Approximate values from a learned model for materials that may not exist:

FrB(SO4)2 (space group P-1) | ML-r²SCAN+U shifted to the HSE06 gap | absorption coefficient at 589 nm from direct transitions 0.0 per μm
Ge1 Mo1 O4 (space group I41md, #109) | ML-r²SCAN+U | CB1–CB2 separation within the CBM spin channel 0.86 eV